ML-r²SCAN+rVV10 predicts that monolayer BiOBr on Al(110) has a W_ad (unrelaxed) of 0.3 J m-2.
ML-r²SCAN+rVV10 gives monolayer MoTe2 contacted by Tl (10-10) a W_ad (unrelaxed) of 0.4 J m-2.
ML-r²SCAN+rVV10 gives monolayer MoSi2N4 contacted by Ta (110) a W_ad (unrelaxed) of 0.3 J m-2.
ML-r²SCAN+rVV10 predicts that monolayer ZrSe3 contacted by Au (111) has a W_ad (unrelaxed) of 0.9 J m-2.
ML-r²SCAN+rVV10 gives monolayer PtS2 on Fe(110) a W_ad (unrelaxed) of 2.0 J m-2.
ML-r²SCAN+rVV10 predicts that monolayer HfSe2 contacted by HfSiS has a W_ad (unrelaxed) of 0.3 J m-2.
ML-r²SCAN+rVV10 gives monolayer MoS2 contacted by Mo (111) a W_ad (unrelaxed) of 2.1 J m-2.
ML-r²SCAN+rVV10 gives monolayer PbI2 on HfTe2 a W_ad (unrelaxed) of 0.2 J m-2.